Estimates, from a fitted model

For each compound: ML-estimated thermal conductivity [W/mK]; ML-estimated melting point T_m [K]; ML-estimated volume per atom [Å³/atom]
CuK2O2 is 2.5, 1100, 18.23
AsCrS3 is 2.1, 980, 19.35
BeSb2Sr is 2.4, 1300, 26.0
CaMg2P2 is 6.7, 1800, 21.7
Ba9F7HgN6Zn3 is 0.9, 1300, 20.2
LiY0.95Er0.05F4 (I41/a) is 5.3, 1100, 11.97
Mn2Nb6O19 is 2.0, 1600, 11.85
Ca2.958Mn0.003Fe0.099Al1.843Ba0.097Si3O12 is 6.7, 1900, 10.54
Ti6AgBi2 is 4.0, 1500, 19.06
MgMnCu2 is 59, 1100, 14.34
Br9Cs3La2 is 0.50, 1000, 37.9
As2K3LaS8 is 0.9, 950, 27.9
BaO9Te2Ti is 1.9, 1400, 14.10
Ge2Ni5P3 is 17, 1200, 12.63
BCuFe2HO6 is 4.6, 1300, 9.65
CrF8GeLi3 is 1.4, 890, 11.29